Estimated by a model fitted to DFT

- ferroelectric orthorhombic HfO2, vacancy on the Hf sublattice complexed with a vacancy on the Hf sublattice (VHf–VHf): ML-HSE06 (remark: shallow levels aren't counted) transition level ε(2-/-) measured from the VBM 1.69 eV
- 4H-SiC, Zn dopant on a Si site complexed with a N dopant on a Si site (ZnSi–NSi): ML-HSE06 (remark: shallow levels aren't counted) transition level ε(0/+) measured from the VBM 0.07 eV
- ordered Hf0.5Zr0.5O2 in #7, In dopant on a Hf site complexed with a Cu dopant on a Hf site (InHf–CuHf), ordered arrangement of the alloy atoms: estimated HSE06 (remark: shallow levels aren't counted) transition level ε(2-/-) measured from the VBM 1.34 eV
- 2H-AlN, Ni interstitial defect complexed with a K interstitial defect (Ni_i–K_i): ML-predicted HSE06 (remark: shallow levels aren't counted) transition level ε(2+/3+) measured from the VBM 0.64 eV
- indium gallium zinc oxide InGaZnO4 in #10, vacancy on the In sublattice complexed with a Ca dopant on an In site (VIn–CaIn), ordered arrangement of the alloy atoms: estimated HSE06 (remark: shallow levels aren't counted) transition level ε(3-/-) measured from the VBM 1.7 eV
- diamond cubic Si, Li interstitial defect complexed with a C interstitial defect (Li_i–C_i): surrogate HSE06 (remark: shallow levels aren't counted) transition level ε(-/0) measured from the VBM 1.05 eV
- rutile GeO2 in #136, Ni interstitial defect complexed with a Ti dopant on a Ge site (Ni_i–Ti_Ge): ML-estimated HSE06 (remark: shallow levels aren't counted) transition level ε(0/+) measured from the VBM 3.01 eV
- alpha-quartz SiO2 in P3221, vacancy of Si next to interstitial Be: ML-estimated HSE06 (remark: shallow levels aren't counted) transition level ε(2-/-) measured from the VBM 5.2 eV
- monoclinic ZrO2, Si dopant on a Zr site complexed with an In dopant on a Zr site (SiZr–InZr): estimated HSE06 (remark: shallow levels aren't counted) transition level ε(2-/-) measured from the VBM 4.99 eV
- theta-Al2O3, Li interstitial defect complexed with a H interstitial defect (Li_i–H_i): estimated HSE06 (remark: shallow levels aren't counted) transition level ε(0/2+) measured from the VBM 3.65 eV
- bixbyite In2O3, Sc dopant on an In site complexed with a P dopant on an O site (ScIn–PO): ML-estimated HSE06 (remark: shallow levels aren't counted) transition level ε(-/+) measured from the VBM 2.29 eV
- MgO in Fm-3m, vacancy of O next to interstitial Fe: surrogate HSE06 (remark: shallow levels aren't counted) transition level ε(4+/5+) measured from the VBM 0.56 eV
- wurtzite ZnO in #186, Zr dopant on a Zn site complexed with an As dopant on an O site (ZrZn–AsO): estimated HSE06 (remark: shallow levels aren't counted) transition level ε(+/2+) measured from the VBM 0.55 eV
- hexagonal BN, C interstitial defect complexed with a Mg dopant on a B site (C_i–Mg_B): surrogate HSE06 (remark: shallow levels aren't counted) transition level ε(-/0) measured from the VBM 3.14 eV
- Si2N2O in #36, Re dopant on a Si site complexed with a Cl dopant on an O site (ReSi–ClO): estimated HSE06 (remark: shallow levels aren't counted) transition level ε(2-/-) measured from the VBM 5.47 eV
- beta-Ga2O3 in #12, P dopant on a Ga site complexed with a N dopant on an O site (PGa–NO): ML-estimated HSE06 (remark: shallow levels aren't counted) transition level ε(+/2+) measured from the VBM 1.05 eV
- diamond (C), substitutional Sr complexed with substitutional N (SrC–NC): estimated HSE06 (remark: shallow levels aren't counted) transition level ε(0/+) measured from the VBM 1.55 eV
- wurtzite GaN in #186, Ga self-interstitial complexed with the Ga self-interstitial (Ga_i–Ga_i): ML-predicted HSE06 (remark: shallow levels aren't counted) transition level ε(0/+) measured from the VBM 2.83 eV